Machine-learning estimates, not calculations

Crystal  Theory  Remark  Ideal work of separation [J m-2]
P-6m2 WN(10-10)/P-3m1 Ba3MgNb2O9(01-11) interface  ML-r²SCAN+rVV10  this method failed a lab check: work of separation  1.64